ML-r²SCAN+rVV10 shifted to the HSE06 gap gives Rb2NpI5Br (space group I4mm) a predicted onset above band gap of 0.13 eV.
ML-r²SCAN+U shifted to the HSE06 gap gives BiCo(VO4)2 (space group C2) a refractive index at long wavelengths of 2.2.
ML-DFT-r2SCAN predicts that Ca<sub>2</sub>AuZn<sub>7</sub> (space group P2/c, monoclinic) has a states at Fermi level with spin-orbit coupling of 0.43 per eV per atom.
ML-DFT-r2SCAN gives LaAg<sub>2</sub> (space group P6/mmm, hexagonal) a Poisson ratio of 0.37.
ML-r²SCAN with HSE06 band edges predicts that K<sub>i</sub> in K<sub>4</sub>Cu<sub>2</sub>O<sub>3</sub> (space group P-1, triclinic) (at the chemical potential limit most favorable to the defect) (remark: further charges may be stable) has a formation energy with Fermi level at valence band top (charge +1) of -0.5 eV.
ML-r²SCAN+rVV10 predicts that Rb<sub>2</sub>Sb<sub>2</sub>PuS<sub>6</sub> (space group C2/m, monoclinic) has a cohesive energy of 3.8 eV/atom.
ML-r²SCAN shifted to the HSE06 gap gives CaTaO<sub>3</sub>F (space group P-1, triclinic) a birefringence at long wavelengths of 0.08.
ML-r²SCAN shifted to the HSE06 gap gives NaLi<sub>2</sub>LaP<sub>2</sub> (space group P-3m1, trigonal) a refractive index at long wavelengths of 3.0.